Rough figures, taken from calculations and perturbed at random

compound; symmetry; system; theory; remark; result
silicon; -; Na interstitial beside an Au_Si substitution; approximate HSE06; -; binding energy with the Fermi level at the valence band's top -0.33 eV
C; -; 0 state of interstitial Mn, diamond-cubic, unpaired electrons: 1; approximate r2SCAN; "If the spin changes on the way, to 3 unpaired electrons, the barrier in r2SCAN could be as low as 1.38 eV; If the spin changes on the way, to 3 unpaired electrons, the barrier in HSE06 could be as low as 0.82 eV"; activation energy for migration (in all three dimensions) 1.9 eV
α-Al2O3; R-3c; Ga substituting for Al paired with a Si atom occupying an Al site; approximate HSE06; -; binding energy (positive if they attract) (between neutral defects) 0.42 eV
HfSiO4; -; interstitially diffusing Ag [0], zircon-type, unpaired electrons: 1; approximate r2SCAN; -; migration barrier (along [0 0 1]) 0.41 eV
zircon (ZrSiO4); -; complex of La substituting for Zr and Y substituting for Zr; approximate HSE06; -; charge-neutral pair binding energy 0.52 eV
4H-SiC; -; interstitial O; approximate HSE06; -; ε(+1/0) referenced to the valence band edge 0.25 eV
wurtzite AlN; -; Y substituting for Al next to a V_N vacancy; approximate HSE06; -; complex binding energy, Y_Al(0) + v_N(+1) → Y_Al–v_N(+1) 0.46 eV
monoclinic HfO2; -; complex of Ca replacing a Hf atom and Lu in place of one Hf atom; approximate HSE06; "the host may rearrange around Ca_Hf–Lu_Hf(0); the host may rearrange around Ca_Hf(0)"; energy lowering upon pairing, Ca_Hf(0) + Lu_Hf(0) → Ca_Hf–Lu_Hf(0) 0.41 eV
zinc-blende GaAs; F-43m; B_Ga substitutional defect directly beside a vacant Ga site; approximate HSE06; B_Ga–v_Ga can rearrange into a lower defect; -1/-2 level below the conduction band minimum 1.59 eV
ZnTe; F-43m; vacancy left by a missing Te atom with the Te monovacancy as its nearest neighbour; approximate HSE06; v_Te–v_Te can rearrange into a lower defect; charge transition level (+4/+2) below the conduction band minimum 1.92 eV
Ga2O3; -; Pd(i) with charge +2, β-phase; approximate HSE06; -; rate-limiting migration barrier (along [0 1 0]) 0.93 eV
hexagonal La2O3; P-3m1; Ge on La's site next to Ge on La's site; approximate HSE06; -; binding energy (positive if they attract) (between neutral defects) 1.53 eV
monoclinic ZrO2; -; nearest-neighbour pair of Ti occupying one Zr site and one Y atom in place of a host Zr atom; approximate HSE06; -; neutral-state association energy 0.11 eV
Cu; -; Zr_Cu with a neighbouring V_Cu, fcc; approximate r2SCAN; -; hopping barrier for long-range diffusion (in all three dimensions) 0.16 eV
Si2N2O; -; Zn on interstitial sites, q = 0, orthorhombic; approximate HSE06; -; migration energy (along [0 0 1]) 0.44 eV
zinc-blende InP; -; single S atom replacing P paired with a single H interstitial at nearest-neighbour distance; approximate HSE06; -; stabilization energy of the pair in S_P(+1) + H_i(+1) → S_P–H_i(+2) -0.48 eV
fluorite CeO2; -; 1NN complex of substitutional Sc on the Ce site with the O monovacancy; approximate HSE06; "a lower state of Sc_Ce–v_O(0) may be missing; a lower state of v_O(+1) may be missing"; complex binding energy, Sc_Ce(-1) + v_O(+1) → Sc_Ce–v_O(0) 1.06 eV
wurtzite GaN; -; nearest-neighbour configuration of one C atom in place of a host Ga atom and Ca at a site normally held by Ga; approximate HSE06; -; binding energy (positive if they attract) (between neutral defects) 4.78 eV
bixbyite Sc2O3; -; diffusing Cu interstitials, q = +1; approximate r2SCAN; -; hopping barrier for long-range diffusion (in all three dimensions) 0.5 eV
cassiterite (SnO2); -; F in place of one O atom paired with a V_Sn vacancy; approximate HSE06; "F_O–v_Sn can rearrange into a lower defect; v_Sn can rearrange into a lower defect"; fixed-charge binding energy (q = -2) 2.44 eV
germanium; -; As_Ge-P_Ge pair; approximate HSE06; -; location of ε(+2/+1) above the valence band edge 0.39 eV
HfZrO4; Pc; Al_Zr-Mg_Hf complex, an ordered alloy; approximate HSE06; "the host may rearrange around Al_Zr–Mg_Hf(0); Al_Zr–Mg_Hf can rearrange into a lower defect; the host may rearrange around Mg_Hf(0)"; neutral binding energy 1.25 eV
In2O3; Ia-3; interstitial C diffusion, bixbyite, charge +4; approximate r2SCAN; -; migration barrier (in all three dimensions) 1.58 eV
CaF2; Fm-3m; vacancy-assisted Ni on Ca sites (with V_Ca) [-2], fluorite-type, unpaired electrons: 2; approximate r2SCAN; -; diffusion barrier (in all three dimensions) 1.75 eV
anatase TiO2; I41/amd; first-neighbour pair formed by substitutional Al on the Ti site and substitutional N on the O site; approximate HSE06; Al_Ti–N_O(+6) may not be converged; binding energy for E_F pinned at mid-gap 0.73 eV
cubic BN; -; Mg on B's site; approximate HSE06; -; 0/-1 ionization level above the VBM 0.8 eV
zinc-blende SiGe; -; substitutional arsenic on the silicon sublattice paired with phosphorus in place of one germanium atom, an ordered alloy; approximate HSE06; As_Si–P_Ge can rearrange into a lower defect; binding energy of the complex formed via As_Si(+1) + P_Ge(+1) + e⁻ → As_Si–P_Ge(+1) 0.2 eV
WSe2; P63/mmc; migration of interstitial Ni, bulk 2H, charge 0; approximate HSE06; -; hopping barrier for long-range diffusion (within the (0 0 1) plane) 0.71 eV
wurtzite ZnO; P63mc; Ag on Zn's site next to a vacancy of Zn; approximate HSE06; -; CBM-referenced depth of ε(+1/0) 2.26 eV
Si3N4; -; As in interstitial configuration carrying total charge +1, β-phase; approximate HSE06; -; hopping barrier for long-range diffusion (along [0 0 1]) 0.5 eV
α-quartz SiO2; P3221; substitutional Mg on the Si site directly beside an empty O lattice site; approximate HSE06; -; thermodynamic charge transition level (0/-1) from the valence band 5.13 eV
alpha-quartz GeO2; P3121; first-neighbour pair formed by one Hf atom in place of a host Ge atom and P occupying one Ge site; approximate HSE06; -; binding energy for all-neutral constituents 0.16 eV